ScAlO3 (space group Pm-3m), Si on Al's site, in the growth that favours it most / ML-r²SCAN with HSE06 band edges (remark: further charges may be stable) / ΔH_f (E_F = E_VBM + E_g/2): 0.07 eV
rhombohedral RaCN2 (space group R-3m), O interstitial (O_i), growth conditions giving the lowest defect formation energy / ML-r²SCAN with HSE06 band edges (remark: further charges may be stable) / ΔH_f (E_F = E_VBM + E_g/2): 2.80 eV
triclinic FeGeSi30 (space group P1), F interstitial (F_i) / an ML model of the study of a defect (r²SCAN, against HSE06's band edges) (remark: further charges may be stable) / defect formation energy at mid-gap under the most favorable growth conditions: 1.78 eV
orthorhombic Cu2SiS3 (space group Imm2), H interstitial (H_i) / an ML model of the study of a defect (r²SCAN, against HSE06's band edges) (remark: further charges may be stable) / defect formation energy at mid-gap under the most favorable growth conditions: 1.75 eV
tetragonal CuMg2AlTe4 (space group I-4), H interstitial (H_i) / an ML model of the study of a defect (r²SCAN+rVV10, against HSE06's band edges) (remark: further charges may be stable) / defect formation energy at mid-gap under the most favorable growth conditions: 1.51 eV
BaCdTe3Se5 (space group Pcca), Cd on Ba's site, in the growth that favours it most / ML-r²SCAN+rVV10 with HSE06 band edges (remark: further charges may be stable) / ΔH_f (E_F = E_VBM + E_g/2): 0.85 eV
Tl2Mo2TeO9 (space group C2/c), Tl vacancy, in the growth that favours it most / ML-r²SCAN with HSE06 band edges (remark: further charges may be stable) / ΔH_f (E_F = E_VBM + E_g/2): 0.65 eV
SrLaAgSe2S (space group Cmcm), Pm on La's site, in the growth that favours it most / ML-r²SCAN+rVV10 with HSE06 band edges (remark: further charges may be stable) / ΔH_f (E_F = E_VBM + E_g/2): 0.16 eV
BaBiO3 (space group P21/c), F on O's site, in the growth that favours it most / ML-r²SCAN with HSE06 band edges (remark: further charges may be stable) / ΔH_f (E_F = E_VBM + E_g/2): 0.61 eV
orthorhombic AgBi2GaS5 (space group Cmc2_1), antisite Bi on the Ag sublattice (BiAg), growth conditions giving the lowest defect formation energy / ML-r²SCAN with HSE06 band edges (remark: further charges may be stable) / ΔH_f (E_F = E_VBM + E_g/2): 0.57 eV
Zn2OS (space group I-42d), Li on Zn's site, in the growth that favours it most / ML-r²SCAN with HSE06 band edges (remark: further charges may be stable) / ΔH_f (E_F = E_VBM + E_g/2): 0.80 eV
CaGa4O7 (space group Pmn21), interstitial O, in the growth that favours it most / ML-r²SCAN with HSE06 band edges (remark: further charges may be stable) / ΔH_f (E_F = E_VBM + E_g/2): 2.39 eV